Within ML-DFT (LDA), La10Ti14CoC18 [P2, monoclinic] is found to have a formation energy of -0.54 eV per atom.
Within ML-r2SCAN with HSE06 band edges, LaIr5 on CdTe(001) (remark: this method failed a lab check) is found to have an electron barrier of 0.14 eV.
Ti3Cu on an a-HfSiO4 substrate, interfacial oxygen 2 nm⁻² was studied in ML-DFT-r2SCAN (remark: a learned potential made the glass), where its unrelaxed work of separation equals 2.64 J/m².
Within ML-DFT-r2SCAN, YGe3N5 [P-6m2, hexagonal] is found to have a mean linear thermal expansion at 300 K of 4.2 ppm/K.
double-layer CaAsSe3 was studied in ML-r2SCAN+rVV10 (remark: this method failed a lab check), where its work of separation equals 0.248 J/m².
RaMnPF [P4/nmm, tetragonal] (300 K) was studied in ML-DFT-r2SCAN, where its isotopically pure lattice thermal conductivity equals 6.4 W/(m K).
YMg7Bi7SbPPd7 [F-43m, cubic] was studied in ML-DFT-r2SCAN, where its phonon-limited resistivity at 300 K equals 36.4 μΩ cm.
The (0 0 1) surface of FePd4Cu [Cmmm, orthorhombic] was studied in ML-DFT-r2SCAN, where its surface energy equals 1.73 J/m².
Within ML-r2SCAN+rVV10 with HSE06 band edges, P-3m1 NiTe2(0001) on I-42d ZnGeP2(110) (remark: this method failed a lab check) is found to have an electron barrier of 1.14 eV.
cubic CdS(110) contacted by monoclinic MoTe2(001) was studied in ML-r2SCAN+rVV10 with HSE06 band edges (remark: this method failed a lab check), where its electron barrier equals 0.48 eV.
Within ML-DFT-r2SCAN, NbNi9In2 [I4/mmm] is found to have a shear modulus of 82 GPa.
The (0001) surface of TiPt3 [P63/mmc, hexagonal] was studied in ML-r2SCAN+rVV10, where its work function equals 5.34 eV.
The (001) surface of LaIrAuGe2 [P4/nmm] was studied in ML-DFT-r2SCAN, where its adsorption energy of F by r2SCAN equals -1.42 eV.
Ba2TaGaCu3 [I4/m, tetragonal] was studied in ML-DFT-r2SCAN, where its phonon-limited resistivity at 300 K equals 95 μΩ cm.
KTa0.5Nb0.5O3/Sr0.5Pb0.5SnO3 on LaAl0.75In0.25O3(001) was studied in an ML model of a dielectric-dependent hybrid + SOC (remark: this method failed a lab check), where its electron barrier from the first layer into the second equals 0.77 eV.
Co(0001) bonded to KCl(110) (rock salt structure) was studied in ML-r2SCAN+rVV10 with HSE06 band edges, where its electron barrier equals 2.51 eV.